Estimated by a model fitted to DFT

At the surrogate HSE06 level, Fe on Sc's site next to Se on O's site in cubic Sc2O3 [Ia-3] (remark: shallow levels aren't counted) shows a transition level above valence band (+3/+2) of 0.73 eV. At the surrogate HSE06 level, $\mathrm{V_{In}}$-$\mathrm{C_{i}}$ in cubic In$_{2}$O$_{3}$ (remark: shallow levels aren't counted) shows a transition level above valence band (+3/+2) of 1.12 eV. At the estimated HSE06 level, $\mathrm{Y_{Hf}}$-$\mathrm{Ni_{i}}$ in ferroelectric orthorhombic HfO$_{2}$ shows a binding energy (positive if they attract) (Fermi level at mid-gap) of 0.35 eV. At the ML-predicted HSE06 level, interstitial Be ($\mathrm{Be_{i}}$) diffusion in zincblende InP (charge state 0) shows a migration barrier of 1.04 eV. At the ML-predicted r2SCAN level, F migration by the interstitial mechanism in Si2N2O [Cmc21] (orthorhombic, charge +1) shows a migration barrier of 1.26 eV. According to ML-estimated HSE06, C on Te's site next to interstitial Ni in ZnTe [F-43m] (remark: shallow levels aren't counted) has a transition level below conduction band (-1/-2) of 1 eV. According to estimated HSE06, Ti on B's site next to a vacancy of B in cubic BAs [F-43m] has a binding energy (positive if they attract) (Ti_B(+1) + v_B(-1) → Ti_B–v_B(0)) of 1.31 eV. According to ML-estimated HSE06, $\mathrm{W_{Ge}}$-$\mathrm{V_{Ge}}$ in rutile GeO$_{2}$ (remark: shallow levels aren't counted) has a transition level above valence band (0/-1) of 1.1 eV. At the surrogate HSE06 level, $\mathrm{F_{P}}$-$\mathrm{Se_{P}}$ in zincblende GaP [F$\bar{4}$3m] (remark: shallow levels aren't counted) shows a transition level above valence band (+1/-1) of 1.62 eV. According to estimated HSE06, Mg on Al's site next to Re on Al's site in theta-Al2O3 [C2/m] has a binding energy (positive if they attract) (between neutral defects) of 4.08 eV. At the estimated HSE06 level, $\mathrm{Ge_{Sn}}$-$\mathrm{In_{Sn}}$ in cassiterite (SnO$_{2}$) shows a binding energy (positive if they attract) (Ge_Sn(0) + In_Sn(0) → Ge_Sn–In_Sn(0)) of 0.4 eV. According to estimated HSE06, $\mathrm{Ga_{O}}$-$\mathrm{H_{i}}$ in tetragonal SrTiO$_{3}$ [I4/mcm] has a binding energy (positive if they attract) (Ga_O(+1) + H_i(+1) → Ga_O–H_i(+2)) of 0.26 eV.